Surrogate-model predictions

Pd(111) on LiYF4(112) (scheelite structure) / ML-predicted r2SCAN+rVV10 (remark: this method failed a lab check: a work of adhesion's change between two substrates) / interfacial cleavage energy 0.57 J/m²
interface between La(111) and MgB-terminated MgB₂(101̄4) / ML-predicted r2SCAN+rVV10 (remark: this method has passed no lab check, and failed one on pairs that react) / interfacial cleavage energy 2.68 J/m²